* LiIrBi2S6 [R3m]: ML-r²SCAN+rVV10 cohesive energy 3.74 eV per atom
* Hf<sub>4</sub>Zr<sub>3</sub>Fe<sub>2</sub>CoIr<sub>2</sub> [I-4]: ML-r²SCAN cohesive energy 6.41 eV per atom